Calculated results with some random noise added

- 4H-SiC, Mg on Si's site next to interstitial C: approximate HSE06 (remark: Mg_Si–C_i can rearrange into a lower defect) binding energy for Mg_Si(-2) + C_i(0) → Mg_Si–C_i(-2) 1.16 eV
- β-Ga2O3, 1NN complex of Ti substituting for Ga with the Ga monovacancy: approximate HSE06 (remark: v_Ga can rearrange into a lower defect) binding energy when E_F lies at the conduction band's bottom 0.96 eV
- hexagonal GaN, complex of a Cd_Ga substitution and P replacing a N atom: approximate HSE06 (remark: Cd_Ga–P_N can rearrange into a lower defect) energy gain upon Cd_Ga(0) + P_N(0) → Cd_Ga–P_N(0) 0.73 eV
- monoclinic HfO2, Sc on Hf's site next to W on Hf's site: approximate HSE06 energy gain upon Sc_Hf(-1) + W_Hf(+2) → Sc_Hf–W_Hf(+1) 0.68 eV
- theta-Al2O3, one N atom in place of a host O atom with substitutional Mg on the Al site as its nearest neighbour: approximate HSE06 binding energy (positive if they attract) (Mg_Al(0) + N_O(+2) → Mg_Al–N_O(+2)) 1.51 eV
- baddeleyite (ZrO2), complex of substitutional Sc on the Zr sublattice and a Ti_Zr substitution: approximate HSE06 binding energy associated with Sc_Zr(-1) + Ti_Zr(-1) → Sc_Zr–Ti_Zr(-2) -0.19 eV
- wurtzite AlN, single H interstitial in the first coordination shell of a single Hf atom replacing Al: approximate HSE06 equilibrium binding energy at the conduction band's bottom 0.27 eV
- zinc-blende GaAs (space group F-43m), Si substituting for Ga as a nearest neighbour of one B atom in place of a host Ga atom: approximate HSE06 binding energy of the neutral pair -0.29 eV
- Hf0.5Zr0.5O2 in hafnia's polar orthorhombic form, with Hf and Zr in alternate (001) planes, Ta at a site normally held by Hf paired with Ga on the Hf sublattice at nearest-neighbour distance: approximate HSE06 (remark: some electrons of Ga_Hf–Ta_Hf(-4) may be the host's own; the host may rearrange around Ga_Hf–Ta_Hf(-4); some electrons of Ta_Hf(-3) may be the host's own) fixed-charge binding energy (q = -4) -0.45 eV
- InGaZnO4 (space group P2/m), W on the In sublattice paired with the Sn-on-In substitution at nearest-neighbour distance, an ordered alloy: approximate HSE06 fixed-charge binding energy (q = +2) -0.77 eV
- zinc-blende ZnSe, Li substituting for Zn next to the Se vacancy: approximate HSE06 binding energy (positive if they attract) (Li_Zn(-1) + v_Se(+2) → Li_Zn–v_Se(+1)) 0.85 eV